GaIn$_2$BiS$_6$ (P2$_1$/m, monoclinic), silicon-on-gallium substitution by ML-r2SCAN+rVV10 with HSE06 band edges (remark: further charges may be stable) => transition level above valence band (+1/0) 2.60 eV
Zn$_2$SrN$_2$ (P$\bar{3}$m1, trigonal), nitrogen vacancy by ML-HSE06 (remark: further charges may be stable) => transition level above valence band (+1/0) 1.68 eV
Li8PbO6 (R-3), Cr on Li's site by ML-r2SCAN with HSE06 band edges (remark: further charges may be stable) => transition level above valence band (+1/0) 3.08 eV
Mg$_2$NF (I4$_1$/amd, tetragonal), phosphorus-on-nitrogen substitution by ML-HSE06 (remark: further charges may be stable) => transition level above valence band (+1/0) 0.81 eV
CdHgSeS (R3m, rhombohedral), rhodium-on-cadmium substitution by ML-DD-RSH-CAM (remark: further charges may be stable) => transition level above valence band (+1/0) 0.92 eV
PtTiGe (F$\bar{4}$3m, cubic), phosphorus-on-germanium substitution by ML-DD-RSH-CAM (remark: further charges may be stable) => transition level above valence band (+1/0) 1.49 eV
Rb$_2$SiAs$_2$ (Ibam, orthorhombic), silicon self-interstitial by ML-HSE06 (remark: further charges may be stable) => transition level above valence band (+1/0) 0.66 eV
Sc$_2$Ag$_2$Se$_3$S (C2, monoclinic), cobalt-on-scandium substitution by ML-DD-RSH-CAM (remark: further charges may be stable) => transition level above valence band (+1/0) 0.01 eV
AlZnSbS (R3m, rhombohedral), antisite sulfur on the zinc sublattice by ML-HSE06 (remark: further charges may be stable) => transition level above valence band (+1/0) 0.17 eV
C$_9$H$_5$N$_3$ (P2$_1$/c, monoclinic), selenium-on-nitrogen substitution by ML-r2SCAN+rVV10 with HSE06 band edges (remark: further charges may be stable) => transition level above valence band (+1/0) 1.23 eV
MgCdO2 (Cm), F on O's site by ML-r2SCAN with HSE06 band edges (remark: further charges may be stable) => transition level above valence band (+1/0) 2.35 eV
TeO$_3$ (R$\bar{3}$c, rhombohedral), lithium at an interstitial site by ML-HSE06 (remark: further charges may be stable) => transition level above valence band (+1/0) 2.95 eV
ordered Mg$_{0.5}$Zn$_{0.5}$O (P3m1, trigonal), fluorine-on-oxygen substitution by ML-HSE06 (remark: further charges may be stable) => transition level above valence band (+1/0) 3.50 eV
BeZn3S4 (P-43m), Zn on S's site by ML-DD-RSH-CAM (remark: further charges may be stable) => transition level above valence band (+1/0) 2.74 eV
AgSrP (P6$_3$/mmc, hexagonal), sulfur-on-phosphorus substitution by ML-r2SCAN with HSE06 band edges (remark: further charges may be stable) => transition level above valence band (+1/0) 0.88 eV
ordered CdTe$_{0.2}$S$_{0.8}$ (I$\bar{4}$m2, tetragonal), indium-on-cadmium substitution by ML-r2SCAN+rVV10 with HSE06 band edges (remark: further charges may be stable) => transition level above valence band (+1/0) 1.33 eV